Machine-learning estimates, not calculations

La2O3 [P-3m1], Ta migration by the interstitial mechanism, hexagonal, charge +3 by ML-estimated r2SCAN meta-GGA -> migration barrier 1.92 eV
sapphire (Al2O3), pair made of a substitutional germanium impurity at the aluminum site and a substitutional iron impurity at the aluminum site (Ge_Al–Fe_Al) by ML-estimated HSE06 hybrid DFT (remark: shallow levels aren't counted) -> transition level above valence band (-3/-4) 8.03 eV
2H-MoS2, pair made of chlorine at an interstitial site and a substitutional fluorine impurity at the sulfur site (Cl_i–F_S) by surrogate HSE06 hybrid DFT -> binding energy (positive if they attract) (F_S(+1) + Cl_i(+1) → F_S–Cl_i(+2)) 0.21 eV
diamond cubic Si [Fd-3m], C on Si's site next to interstitial vanadium (V, which isn't a vacancy) by ML-predicted HSE06 hybrid DFT (remark: shallow levels aren't counted) -> transition level below conduction band (+2/+1) 0.82 eV
monoclinic O2Zr, pair made of sodium at an interstitial site and a substitutional yttrium impurity at the zirconium site (Na_i–Y_Zr) by estimated HSE06 hybrid DFT -> binding energy (positive if they attract) (Y_Zr(0) + Na_i(+1) → Y_Zr–Na_i(+1)) 0.17 eV
cubic Cu [Fm-3m, #225], migration of the C_Cu–V_Cu pair, fcc by ML-predicted r2SCAN meta-GGA -> migration barrier 1.04 eV
cubic CdTe [F-43m, #216], migration of the Hf_Cd–V_Cd pair, zinc-blende, 2- charge state by ML-predicted r2SCAN meta-GGA -> migration barrier 1.5 eV
zinc-blende InP [F-43m, #216], pair made of a substitutional sulfur impurity at the phosphorus site and a substitutional boron impurity at the indium site (S_P–B_In) by ML-HSE06 hybrid DFT -> binding energy (positive if they attract) (B_In(0) + S_P(+1) → B_In–S_P(+1)) -0.06 eV
wurtzite OZn, pair made of nickel at an interstitial site and a substitutional hafnium impurity at the zinc site (Ni_i–Hf_Zn) by estimated HSE06 hybrid DFT -> binding energy (positive if they attract) (Hf_Zn(+2) + Ni_i(0) → Hf_Zn–Ni_i(+2)) -0.01 eV
anatase O2Ti, pair made of a substitutional lithium impurity at the titanium site and a substitutional aluminum impurity at the titanium site (Li_Ti–Al_Ti) by ML-predicted HSE06 hybrid DFT -> binding energy (positive if they attract) (Fermi level at the host's own trapped hole's level) 0.64 eV
cubic O3Y2 [Ia-3, #206], pair made of nickel at an interstitial site and a substitutional zinc impurity at the yttrium site (Ni_i–Zn_Y) by surrogate HSE06 hybrid DFT -> binding energy (positive if they attract) (Zn_Y(-3) + Ni_i(0) → Zn_Y–Ni_i(-3)) 1.17 eV
2H-AlN, pair made of iron at an interstitial site and a substitutional titanium impurity at the aluminum site (Fe_i–Ti_Al) by estimated HSE06 hybrid DFT -> binding energy (positive if they attract) (Ti_Al(+1) + Fe_i(+2) → Ti_Al–Fe_i(+3)) -1.12 eV